Machine-learning estimates, not calculations

## P-6m2 MoP(10-10) on Fm-3m Rb2O(110)
ML-predicted r2SCAN+rVV10 results
remark: this method failed a lab check: work of separation
work of separation: 1.4 J/m²